Source of all values: a machine-learned model estimating the named method's output, not calculations or measurements. Some random noise has been added.

Q: What is the ML-predicted r²SCAN energy of segregation (dopant at the optimal interface site minus dopant in the semiconductor) for tellurium at a site normally held by Si sitting between the Zr5Ge3 film and the Si (110) surface (remark: an idealized interface)? A: about -2.40 eV.
Using ML-predicted HSE, we find that the pairing energy (neutral defects, > 0 is attractive) for the S-vacancy pair (S<sub>i</sub>–Va<sub>Ge</sub>) in diamond-cubic germanium is 2.4 eV.
According to ML-predicted HSE, the total binding energy (neutral cluster relative to all its separate neutral parts, positive if bound) for a single Ga2Sb2V defect in Si-I equals 5.9 eV.
Entry for the Ga_Ge substitutional defect sitting between the a-SiO2 film and the Ge (100) surface (remark: an idealized interface; a learned potential made the glass): ML-predicted r²SCAN segregation energy per atom (most stable interface position minus a position inside the semiconductor) = about -0.6 eV.
[ML-predicted HSE] The interstitial trapping energy (energy before capture minus energy after, neutral charge states throughout) for the F_i defect attached to a vacancy whose nearest neighbours include one Mg in Ge is 2.2 eV.
As for a defect pair in MoSe2 monolayer with one strontium atom in place of a host Mo atom next to the Mo vacancy, the binding energy (drop in energy from two distant neutral defects to one neutral pair) with ML-predicted HSE comes out at about 1.5 eV.
The ML-predicted HSE functional places the interstitial-to-cluster binding energy for an interstitial copper atom bound to the vacancy-dopant cluster Be3V in diamond-cubic Ge (Fd-3m) (remark: all defects neutral) at about 2.0 eV.
Property: Eb for neutral defects (positive means attraction); system: the complex formed by Cd on the Al site and S on the As site in AlAs (aluminum arsenide); ML-predicted HSE value: 2.7 eV.
The ML-predicted r²SCAN functional places the relaxed work of separation for the In (101)-on-C49-type ZrSi2 (001) interface carrying carbon at a dose of 6.4e14 cm^-2 (remark: not checked against measurements) at 0.7 J/m2.
ML-predicted r2SCAN+rVV10 | W (110) in contact with orthorhombic perovskite-type CaZrO3 (001) across an interface containing 8.7e14 atoms/cm² of oxygen (remark: this method failed a lab check: a work of adhesion's change between two substrates) | work of separation (relaxed separated slabs minus the joined interface, per unit area, with the impurity on its preferred side) | 1.9 J/m2
Within the ML-predicted r2SCAN+rVV10 approximation, the film-substrate work of separation (including relaxation, with the impurity remaining on the surface where it is more stable) for pseudobrookite-type Ta3N5 (110) covered first with silicon at a dose of 2.7e14 cm^-2 and then with Mo (110) (remark: this method failed its lab check) takes the value 2.2 J/m2.
Entry for vanadium on Si's site next to interstitial S in diamond cubic Si (Fd-3m): ML-predicted HSE E_bind for neutral pair from neutral constituents (energy released on pairing) = 1.84 eV.
